## SrAu4Al4 (I4/m, No. 87)
ML-DFT-r2SCAN results
plasma frequency: 3.1 eV

## RbAu3Al4 (P4/mmm)
ML-r2SCAN, from the Fermi surface results
mean plasma frequency: 5.6 eV

## La2Hf2ZrZn2Ni10 (Cmmm, No. 65)
ML-DFT-r2SCAN results
plasma frequency: 2.9 eV

## PdAg8Pt3 (P2/m)
ML-DFT-r2SCAN results
plasma frequency: 6.2 eV

## Ir3Al4 (R-3m, No. 166)
ML-DFT-r2SCAN results
plasma frequency: 5.2 eV

## Fe2Pt8Cu (C2/m, No. 12)
ML-DFT-r2SCAN results
plasma frequency: 3.5 eV

## V3Mn3Sc2Si (P-62m, No. 189)
ML-DFT-r2SCAN results
plasma frequency: 2.3 eV

## Hf2Ti13FeN18 (P-3m1, No. 164)
ML-DFT-r2SCAN results
plasma frequency: 3.0 eV

## Ti8AlCa2 (C2/m, No. 12)
ML-DFT-r2SCAN results
plasma frequency: 1.4 eV

## Fe2CuSi2Ni4P4 (I4/m, No. 87)
ML-DFT-r2SCAN results
plasma frequency: 2.8 eV

## ordered YGa0.5In1.5 (Cmmm, No. 65)
ML-DFT-r2SCAN results
plasma frequency: 4.9 eV

## Sr6LaBiPt16 (R-3)
ML-DFT-r2SCAN results
plasma frequency: 2.4 eV